Surrogate-model predictions for known or invented materials (not calculations)

Formula, Space group, System, Functional, Remark, Result
La₂Mn₄Ge₃As, P4mm, -, ML-r2SCAN, -, elastic shear modulus 51 GPa
HfGeS4, Cmc21, -, ML-r²SCAN+D4, -, bulk modulus B_0 31.4 GPa
(211) ScAg₈Mg₁₆Ga₇Te₃₂ surface, I-42m, -, ML-r2SCAN, -, surface energy γ 0.42 J/m²
NaAl(CO3)2, R-3, (10-14) surface, ML-r2SCAN, -, surface energy γ 0.52 J/m²
Rb₂PbS₃, P2₁, -, ML-HSE06, -, high-frequency relative permittivity 4.04
Ag7Pt2, P-31m, (11-20) surface, ML-r2SCAN, -, work function φ 4.47 eV
Tm₂Zr₂O₇, Pnma, -, "ML-r²SCAN, with HSE06's ε∞", -, ε_s 33.1
BaS, Pm-3m, (110) surface, ML-r²SCAN+rVV10, -, surface energy γ 0.62 J/m²
LiAlGe(110) [F-43m] on top of copper indium diselenide (101) [I-42d], -, -, ML-r²SCAN+rVV10 with HSE06 band edges, -, valence-band edge of LiAlGe above that of CuInSe₂ 0.93 eV
amorphous Hf74Zr19Al7 oxynitride with 11% N, -, -, ML-r²SCAN+rVV10, a learned potential made the glass, ΔE_f -3.45 eV/atom
(110) ordered Hf₀.₅Zr₀.₅N surface, P4/mmm, -, ML-r2SCAN, -, work function φ 2.04 eV
amorphous Ga10In12Te78, -, -, ML-r2SCAN, a learned potential made the glass, static k value 29.1
"In₀.₃₁₂₅Ga₀.₆₈₇₅As₀.₃₇₅Sb₀.₆₂₅/indium phosphide interface, pseudomorphic on In₀.₆₈₇₅Al₀.₃₁₂₅As(001)", -, -, ML-HSE06+SOC, this method failed a lab check, valence-band edge of In₀.₃₁₂₅Ga₀.₆₈₇₅As₀.₃₇₅Sb₀.₆₂₅ above that of InP 0.95 eV
Na₂TlAlTe₄, I-4, antimony substituting for tellurium (Sb_Te), ML-HSE06, further charges may be stable, ε(0/-1) − E_v 0.96 eV
a-Zr₀.₆₄B₀.₃₃N₀.₀₃, -, -, ML-r2SCAN, a learned potential made the glass; the modulus is about 15% above a fully relaxed glass's, Young modulus 125 GPa
Ta₂Mn₇Fe₉Si₂₆, P4/mmm, -, "ML-r²SCAN, quasi-harmonic to first order", -, direction-averaged linear expansion coefficient α_L(300 K) computed with the r2SCAN functional 7.9 10⁻⁶/K
Zr-ended calcium zirconate (010)–cobalt(0001) interface, -, -, ML-r²SCAN+rVV10 with HSE06 band edges, -, n-type SBH 2.32 eV
Ba₃YAc₉O₁₈, P6₃/m, "Ba–Y exchange defect, charge: 0", ML-r2SCAN, -, site-exchange energy for two neighboring atoms 1.60 eV
a-Al₀.₆₆Ta₀.₂₁Si₀.₁₃O₁.₇₇₅, -, -, ML-r2SCAN, a learned potential made the glass, estimated band gap E_g including band-tail states 3.92 eV
ZnTe/In0.375Ga0.625Sb on InAs(001), -, -, ML-HSE06+SOC, this method failed a lab check, valence-band edge of ZnTe above that of In₀.₃₇₅Ga₀.₆₂₅Sb -0.87 eV
amorphous Te64Hf26Zn10 oxide, -, -, ML-r2SCAN, a learned potential made the glass, static k value 17.3
La3ScS2, Immm, -, ML-PBEsol, -, room-temperature resistivity 60 μΩ-cm
PdGa₅/c-BN(001), -, -, ML-r²SCAN with HSE06 band edges, this method failed a lab check, n-type SBH 3.22 eV
amorphous zirconia with a Mg₃Ni overlayer, -, -, ML-r2SCAN, a learned potential made the glass; this method failed a lab check, effective workfunction Φ_eff 3.52 eV